Estimated by a model fitted to DFT

rhombohedral LaAlO3, Br atom at an interstitial site in the -1 charge state by estimated r2SCAN -> activation energy for migration 1.12 eV